# Output of a DFT surrogate for known or invented materials (not simulated directly)

We ran ML-HSE06 with spin–orbit coupling on the junction between Hg₀.₆₈₇₅Zn₀.₃₁₂₅S₀.₀₆₂₅Te₀.₉₃₇₅ and MgTe, (110) orientation, at the in-plane lattice constant of Zn₀.₄₃₇₅Cd₀.₅₆₂₅Te and found that its estimated band gap of MgTe is 3.09 eV. When the junction between GaAs and Al₀.₇₅Ga₀.₂₅As₀.₃₇₅P₀.₆₂₅, (001) orientation, at the in-plane lattice constant of GaSb is calculated with ML-HSE06 with spin–orbit coupling, the estimated band gap of Al₀.₇₅Ga₀.₂₅As₀.₃₇₅P₀.₆₂₅ is 0.74 eV. When the junction between GaSb₀.₅As₀.₅ and GaAs, (110) orientation, at the in-plane lattice constant of Ge is calculated with ML-HSE06 with spin–orbit coupling, the estimated band gap of GaAs is 1.31 eV. We ran ML-HSE06 with spin–orbit coupling on the junction between In₀.₂₅Ga₀.₇₅As₀.₆₈₇₅Sb₀.₃₁₂₅ and Ga₀.₆₂₅In₀.₃₇₅As, (001) orientation, at the in-plane lattice constant of InP and found that its estimated band gap of In₀.₃₇₅Ga₀.₆₂₅As is 0.599 eV.